Machine-learning estimates, not calculations

Crystal; Symmetry; System; Functional; Remark; Result
SnO2; -; diffusing Pd interstitials in charge state +3, rutile; ML-predicted r2SCAN; -; energy barrier for diffusion (excluding formation) 0.89 eV
zinc-blende BN; -; nearest-neighbour configuration of Zr substituting for B and an empty N lattice site; surrogate HSE06; -; binding energy associated with Zr_B(+1) + v_N(0) → Zr_B–v_N(+1) 3.78 eV
monoclinic ZrO2; P21/c; first-neighbour pair formed by Na substituting for Zr and a single Te atom replacing O; surrogate HSE06; -; reaction energy gain for Na_Zr(+1) + Te_O(+4) → Na_Zr–Te_O(+5) 4.62 eV
wurtzite GaN; -; complex of Si replacing a N atom and Y on the Ga site; ML-HSE06; shallow levels aren't counted; ε(+5/+4) referenced to the valence band edge 0.13 eV
ZnTe; F-43m; Mo migration by the interstitial mechanism, zinc-blende, charge +1; ML-HSE06; -; migration barrier 1.01 eV
ferroelectric orthorhombic hafnium oxide; -; pair made of rhenium incorporated on the hafnium sublattice and an interstitial vanadium atom; ML-predicted HSE06 hybrid DFT; -; association energy (Re_Hf^{+} + vanadium_i^{+} -> (Re_Hf–vanadium_i)^{2+}, positive = bound) 0.5 eV
rutile germanium dioxide; -; interstitial vanadium diffusion, +2 charge state; estimated HSE06; -; migration barrier 1.08 eV
C; Fd-3m; Cl on the C site next to a Ga_C substitution; ML-predicted HSE06; shallow levels aren't counted; +1/0 thermodynamic level (from VBM) 3.16 eV